Estimates for ideal, clean interfaces

| crystal | theory | remark | work of separation [J/m²] |
|---|---|---|---|
| Ti6O(0001)/ThN(100) stack | surrogate r²SCAN+rVV10 | - | 2.73 |
| ZrTe(10-11)/Cs2S3(110) stack | surrogate r²SCAN+rVV10 | this method failed a lab check: work of separation | 1.21 |
| CaGeN2(110)/KNdTe2(0001) stack | surrogate r²SCAN+rVV10 | - | 0.39 |
| P6/mmm CoSn(10-10) on I4/mcm Ni2B(101) | surrogate r²SCAN+rVV10 | - | 3.51 |